# ML estimates for possibly hypothetical materials (not simulated directly)

* AlRb$_2$S$_5$Sb in R3, no. 146: ML-HSE06 birefringence 0.279
* ordered Ga$_{0.25}$Al$_{0.75}$N in Cm, no. 8: ML-r²SCAN birefringence 0.036
* barium niobium oxide Ba$_2$Nb$_2$O$_7$ in Cmc2$_1$, no. 36: ML-r²SCAN birefringence 0.129
* ZrO(NO3)2 in Pna21: ML-HSE06 birefringence 0.069
* calcium bismuth hafnium oxide CaBi$_2$HfO$_6$ in P2$_1$/c, no. 14: ML-r²SCAN birefringence 0.088
* barium yttrium oxide Ba$_3$Y$_4$O$_9$ in R32, no. 155: ML-r²SCAN birefringence 0.031
* Mn(OH)2I in P21/m: ML-r²SCAN and r²SCAN+rVV10 birefringence 0.207
* LiC$_2$O$_3$N$_2$H$_3$ in P2$_1$/m, no. 11: ML-HSE06 birefringence 0.496
* calcium zirconium oxide CaZr$_2$O$_5$ in C2, no. 5: ML-HSE06 birefringence 0.047
* F$_4$LiNbS in P4/nmm, no. 129: ML-r²SCANh, of the electrons alone, at long wavelengths birefringence 0.463
* CuHVO₄ in R-3, #148: ML-r²SCAN and HSE06 birefringence 0.056
* Cu2ZnSiS4 in Pmn21: ML-HSE06 birefringence 0.092